Surrogate-model predictions

Within surrogate HSE06, Sn substituting for Al next to Zr in place of one Al atom in α-Al2O3 is found to have a charge-conserving binding energy for Sn_Al(+1) + Zr_Al(+1) → Sn_Al–Zr_Al(+2) of -0.39 eV. The nearest-neighbour configuration of Sn at a site normally held by Hf and the N_i defect in monoclinic HfO2 was studied in ML-predicted HSE06, where its complex binding energy, Sn_Hf(-2) + N_i(-3) → Sn_Hf–N_i(-5) equals -0.76 eV. Within ML-estimated HSE06, the 1NN complex of the Ga_Si substitutional defect with one Cu atom in place of a host Si atom in quartz (SiO2) (space group P3221) is found to have a binding energy, neutral complex from neutral partners of 1.11 eV. Within ML-predicted HSE06, the Ta_Zr-Ta_Zr pair in monoclinic ZrO2 is found to have a binding energy (positive if they attract) (Fermi level at mid-gap) of -0.11 eV. A nearest-neighbor pair of N replacing an O atom and Ca in place of one Hf atom in Hf0.5Zr0.5O2 in hafnia's polar orthorhombic form, with Hf and Zr in alternate (001) planes was studied in ML-predicted HSE06, where its binding energy (positive if they attract) (between neutral defects) equals 2.54 eV. Within ML-estimated HSE06, one Al atom in place of a host Si atom with Bi on the Si sublattice as its nearest neighbour in diamond cubic Si (space group Fd-3m) is found to have an energy lowering upon pairing, Al_Si(-1) + Bi_Si(+1) → Al_Si–Bi_Si(0) of 0.67 eV. The S_Si substitutional defect directly beside the Fe_i defect in 3C-SiC was studied in surrogate HSE06, where its fixed-charge binding energy for S_Si(+1) + Fe_i(0) → S_Si–Fe_i(+1) equals 0.88 eV. Within surrogate HSE06, the nearest-neighbour pair of the Ca_B substitutional defect and S occupying one N site in h-BN is found to have an energy released by the reaction Ca_B(-1) + S_N(+1) → Ca_B–S_N(0) of 1.9 eV.